# Approximate values from a learned model for materials that may not exist (not calculations)

At the ML-r2SCAN+U level, MgMnH4 [Cmmm, orthorhombic] shows a conduction-band effective mass of 1.36 m_e. At the ML-r2SCAN+U+rVV10 level, aluminum oxyfluoride [Pmmn, orthorhombic] shows a conduction-band effective mass of 0.47 m_e. According to ML-r2SCAN+rVV10, C13H12Zr4O3S [P21/m, monoclinic] has a conduction-band effective mass of 3.7 m_e. According to ML-r2SCAN+U, CrFe3(PO4)4 [Pmn21] has a conduction-band effective mass of 12.1 m_e. At the ML-HSE06 with spin-orbit coupling where it matters, over all directions level, Ca4GeSi3S8(SH)8 [C2, monoclinic] shows a conduction-band effective mass of 1.04 m_e. According to ML-r2SCAN, Rb2LiY(BO3)2 [Pbcm, orthorhombic] has a conduction-band effective mass of 0.59 m_e. At the ML-r2SCAN level, Na4Zn3O5 [C2/c, monoclinic] shows a conduction-band effective mass of 0.32 m_e. At the ML-r2SCAN+rVV10 level, KAg2Br3 [Cc, monoclinic] shows a conduction-band effective mass of 0.36 m_e.